Machine-learning estimates, not calculations

KYS2 (0001) with a SrMg2Sb2 (0001) overlayer by ML-r2SCAN+rVV10 → W_sep 0.25 J m-2
Bi2Al4O9 (010) with a zirconium disilicide (001) overlayer by ML-r2SCAN+rVV10 (remark: this method failed a lab check: work of separation) → W_sep 1.14 J m-2
hexagonal molybdenum disulfide (0001) with a NbRu (110) overlayer by ML-r2SCAN+rVV10 (remark: this method failed a lab check: work of separation) → W_sep 1.77 J m-2
ZrRh3 (111) with a hafnium carbide (100) overlayer by ML-r2SCAN+rVV10 → W_sep 3.21 J m-2